Neural-network predictions for materials that may not exist (not first-principles results)

With ML-r²SCAN, we obtain for MgNbO3 [P21/c] a CB1–CB2 separation of 0.05 eV.
With ML-r²SCAN+rVV10, we obtain for monoclinic TcTl<sub>2</sub>I<sub>4</sub>Br<sub>2</sub> [C2/m, No. 12] a CB1–CB2 separation of 0.30 eV.
With ML-r²SCAN+rVV10, we obtain for Cs6RaSrLiBr11 [P1] a CB1–CB2 separation of 0.75 eV.
Calculations on monoclinic W<sub>2</sub>LuCsO<sub>8</sub> [C2/c, No. 15] with ML-r²SCAN yield a CB1–CB2 separation of 0.03 eV.